Approximate values from a learned model (not simulated directly).

Q: What does ML-r²SCAN+rVV10 with HSE06 band edges give for Ho on the Zr site in beta-zirconium nitride bromide (remark: further charges may be stable; 4f levels left out)?
A: The ε(0/+) − E_v is 0.01 eV.